{"formula": "rhombohedral KDyS2 (10-14) with a trigonal CaI2 (0001) overlayer", "xc": "ML-r²SCAN+rVV10", "remark": "this method failed a lab check", "work of separation [J/m²]": 0.23}
{"formula": "cubic C (100) with a hexagonal TaSi2 (0001) overlayer", "xc": "ML-r²SCAN+rVV10", "remark": "this method failed a lab check", "work of separation [J/m²]": 4.22}
{"formula": "cubic Cu (110) with a tetragonal TiAlN2 (001) [rock salt (100)] overlayer, lattice match 3", "xc": "ML-r²SCAN+rVV10", "remark": "this method failed a lab check", "work of separation [J/m²]": 2.31}
{"formula": "monoclinic HfZrO4 (001) [ferroelectric hafnia (100)] with a cubic PdSb2 (100) overlayer, lattice match 2", "xc": "ML-r²SCAN+rVV10", "remark": "this method failed a lab check", "work of separation [J/m²]": 0.47}
{"formula": "I-42d AgGaS2(101) on Fm-3m PoO2(110)", "xc": "ML-r²SCAN+rVV10", "remark": "this method failed a lab check", "work of separation [J/m²]": 0.81}
{"formula": "tetragonal AlInP2 (112) [zincblende (110)] with a TiO2 (101) (I41/amd) overlayer", "xc": "ML-r²SCAN+rVV10", "remark": "this method failed a lab check", "work of separation [J/m²]": 0.83}
{"formula": "cubic Mg2GeO4 (110) with a cubic NiAl (110) overlayer", "xc": "ML-r²SCAN+rVV10", "remark": "this method failed a lab check", "work of separation [J/m²]": 1.92}
{"formula": "rhombohedral LaCuO2 (01-12) with a hexagonal BeO (10-10) overlayer", "xc": "ML-r²SCAN+rVV10", "remark": "this method failed a lab check", "work of separation [J/m²]": 1.05}
{"formula": "cubic PbSe (110) with a tetragonal Pt2Si (112) overlayer", "xc": "ML-r²SCAN+rVV10", "remark": "this method failed a lab check", "work of separation [J/m²]": 1.15}
{"formula": "cubic BeTe (110) with a cubic InAs (110) overlayer", "xc": "ML-r²SCAN+rVV10", "remark": "this method failed a lab check", "work of separation [J/m²]": 0.87}
{"formula": "rhombohedral MoS2 (0001) with a tetragonal PrOCl (001) overlayer", "xc": "ML-r²SCAN+rVV10", "remark": "this method failed a lab check", "work of separation [J/m²]": 0.26}
{"formula": "I4/m Ti5Se4(110) on R-3m BaSiF6(10-10), fit 2", "xc": "ML-r²SCAN+rVV10", "remark": "this method failed a lab check", "work of separation [J/m²]": 0.35}
{"formula": "C2/c SrAl4O7(110) on F-43m VFeSb(100)", "xc": "ML-r²SCAN+rVV10", "remark": "this method failed a lab check", "work of separation [J/m²]": 1.72}
{"formula": "P-3m1 Ta2C(0001) on P3121 GeO2(01-11), fit 2", "xc": "ML-r²SCAN+rVV10", "remark": "this method failed a lab check", "work of separation [J/m²]": 3.71}
{"formula": "hexagonal MoTe2 (0001) with a hexagonal BaAgSb (10-12) overlayer, lattice match 2", "xc": "ML-r²SCAN+rVV10", "remark": "this method failed a lab check", "work of separation [J/m²]": 0.47}
{"formula": "cubic Y2C3 (100) with a trigonal MgCl2 (0001) overlayer", "xc": "ML-r²SCAN+rVV10", "remark": "this method failed a lab check", "work of separation [J/m²]": 0.30}